Machine-learning estimates

crystal & space group & method & predicted E_gap with SO coupling [eV] \\
\hline
monoclinic Ca3O(SeO4)2 & P21/m & ML-GW (G0W0 from r²SCAN) & 6.32 \\
triclinic NiMoO3 & P-1 & ML-r²SCANh & 1.52 \\
V3WIr4 & Cmmm & ML-r²SCAN & 0.00 \\
monoclinic BaCa2Ge10As12Se37 & Pc & ML-HSE06 & 1.56 \\
rhombohedral magnesium chloride (MgCl2) & R-3m & ML-GW (G0W0 from r²SCAN) & 8.34 \\
triclinic Na2MoPb2N3O8F5 & P-1 & ML-r²SCAN & 2.76 \\
orthorhombic AgMg2InSe4 & Pmn21 & ML-HSE06 & 2.21 \\
monoclinic RbNaLiInF6 & P21 & ML-HSE06 & 7.65 \\